Predictions of a model fitted to DFT for materials that may not exist (not simulated directly):

## (001)-oriented IrSbP surface (P21/c, #14), from the bulk band edges
ML-HSE06 hybrid DFT results
ionization potential (IP): 5.2 eV

## Pb(111) on C-ended MoC(0001) (tungsten carbide structure)
ML-r2SCAN+rVV10 results
remark: this method failed a lab check
W_sep: 2.3 J m-2

## BaSrB3As3 (P21), O on B's site
ML-HSE06 hybrid DFT results
remark: further charges may be stable
acceptor ionization energy (0/−1): 0.6 eV

## YTa4S6 (P21/c)
ML-r2SCAN meta-GGA results
plasma energy: 2.0 eV

## CaNb2SiS12 (Cm)
ML-r2SCAN+rVV10 results
m_h*: 4 m_0

## AuBaSbTe3 (P21/m, #11)
ML-r2SCAN+rVV10 results
estimated band-gap energy: 0.5 eV

## BaTiO3/KNb0.75Sb0.25O3 heterostructure, coherently strained to (001)-oriented Na0.5Ag0.5SbO3
an ML model of a dielectric-dependent hybrid+SOC results
remark: this method failed a lab check
valence band step from KNb0.75Sb0.25O3 to BaTiO3: 0.6 eV

## (112)-oriented Ta2Si surface (I4/mcm, #140)
ML-DFT-LDA results
work function: 4.2 eV